ML-DD-RSH-CAM predicts that N on O's site in Sr2MgTeO6 (C2/m) (remark: further charges may be stable) has a (-/0) charge transition level above the VBM of 3.66 eV.
ML-r2SCAN with HSE06 band edges predicts that interstitial O (O$_\text{i}$) in La$_{24}$In$_7$GaO$_{48}$ (Cm) (remark: further charges may be stable) has a (-/0) charge transition level above the VBM of 1.62 eV.
ML-DD-RSH-CAM gives Si replacing Se (SiSe) in Li$_2$HfSe$_2$S (Immm) (remark: further charges may be stable) a (-/0) charge transition level above the VBM of 1.54 eV.
ML-r2SCAN+rVV10 with HSE06 band edges gives Cu on Mg's site in Mg2HgZnSe4 (I-42m) (remark: further charges may be stable) a (-/0) charge transition level above the VBM of 1.13 eV.
ML-DD-RSH-CAM gives N on S's site in CdS (F-43m) (remark: further charges may be stable) a (-/0) charge transition level above the VBM of 1.19 eV.
ML-DFT-HSE06 predicts that P replacing Se (PSe) in Mg$_6$SeS$_5$ (C2/m) (remark: further charges may be stable) has a (-/0) charge transition level above the VBM of 0.96 eV.
ML-DD-RSH-CAM predicts that an O-site vacancy (VO) in Ba$_3$PuO$_6$ (P2$_1$/c) (remark: further charges may be stable) has a (-/0) charge transition level above the VBM of 3.77 eV.
ML-r2SCAN with HSE06 band edges predicts that C replacing P (CP) in BaCuSi$_2$P$_3$ (P2$_1$/m) (remark: further charges may be stable) has a (-/0) charge transition level above the VBM of 0.08 eV.
ML-DFT-HSE06 predicts that an Er-site vacancy (VEr) in LiErS$_2$ (R$\bar{3}$m) (remark: further charges may be stable; 4f levels left out) has a (-/0) charge transition level above the VBM of 0.82 eV.
ML-DFT-HSE06 gives Mg on In's site in In3AlO6 (R-3) (remark: further charges may be stable) a (-/0) charge transition level above the VBM of 0.74 eV.
ML-DFT-r2SCAN gives Zn replacing Ga (ZnGa) in gallium nitride (P6$_3$mc) (remark: further charges may be stable) a (-/0) charge transition level above the VBM of 0.41 eV.
ML-DFT-HSE06 gives N replacing Te (NTe) in Ba$_3$NaLi$_2$Te$_3$F$_3$ (R$\bar{3}$) (remark: further charges may be stable) a (-/0) charge transition level above the VBM of 1.59 eV.
ML-DD-RSH-CAM gives K replacing Ba (KBa) in BaAs$_2$O$_6$ (C2/c) (remark: further charges may be stable) a (-/0) charge transition level above the VBM of 2.20 eV.
ML-DD-RSH-CAM predicts that Mg replacing Dy (MgDy) in hexagonal dysprosium oxide (remark: further charges may be stable; 4f levels left out) has a (-/0) charge transition level above the VBM of 1.63 eV.
ML-r2SCAN with HSE06 band edges predicts that Eu on Ba's site in BaCa3SiN4 (I41/a) (remark: further charges may be stable) has a (-/0) charge transition level above the VBM of 2.77 eV.
ML-DD-RSH-CAM gives interstitial Cl (Cl$_\text{i}$) in rubidium cadmium chloride (Pnma) (remark: further charges may be stable) a (-/0) charge transition level above the VBM of 3.40 eV.